At the ML-RPBE level, a (100) slab of Sc-Al compound ScAl [P4] shows a RPBE ΔE_ads(*S) of -3.0 eV.
According to an ML model of the study of adsorption in HSE06+D4 (starting from r2SCAN's structures), a (011) slab of Y-Ir-Al compound YIr2Al5 [Immm] has an E_ads(O) from HSE06+D4 of -2.1 eV.
According to ML-RPBE, ordered ZrGe0.75Si0.25(010) surface [Pmm2] has a RPBE ΔE_ads(*N) of -0.8 eV.
According to ML-RPBE, a (0001) slab of Ti-Co-Bi compound Ti6CoBi2 [P-62m] has a RPBE adsorption energy of OH of -2.4 eV.
At the ML model of the study of adsorption in HSE06 (starting from r2SCAN's structures) level, a (011) slab of Hf-Cu-Al compound HfCu6Al6 [Immm] shows a HSE06-calculated sulfur adsorption energy ΔE_S of -2.2 eV.
At the ML-r2SCAN meta-GGA level, a (10-10) slab of titanium sodium nitride (Ti2NaN) [P63/mmc] shows a r²SCAN ΔE_ads(N) of -2.2 eV.
At the ML-r2SCAN meta-GGA level, a (112) slab of lithium titanium oxide (LiTiO2) [Pmc21] shows a ΔE_ads(CO) at the r²SCAN level of -1.2 eV.
According to ML-RPBE, a (10-10) slab of titanium molybdenum gallium oxide (TiMoGaO) [P-3m1] has a RPBE ΔE_ads(*H) of -0.3 eV.